Estimated by a model fitted to DFT

Within surrogate hybrid DFT (HSE06), a vanadium interstitial defect next to a Te substitutional in c-Si is found to have a binding energy (positive if they attract) (Fermi level at the conduction band's bottom) of 0.98 eV.

Ba on Hf's site next to interstitial Na in monoclinic HfO2 was studied in estimated HSE06 (remark: shallow levels aren't counted), where its thermodynamic charge transition level (+1/-1) from the valence band equals 1.39 eV.

Within ML-predicted HSE06, Mn on the Al sublattice immediately neighbouring substitutional Re on the Al site in wurtzite AlN (P63mc) is found to have a reaction energy gain for Mn_Al(+1) + Re_Al(+2) → Mn_Al–Re_Al(+3) of -0.54 eV.

A sodium atom at an interstitial site beside a nitrogen atom at an interstitial site in h-BN (P63/mmc) was studied in ML-estimated HSE06, where its binding energy (positive if they attract) (Fermi level at the conduction band's bottom) equals 3.37 eV.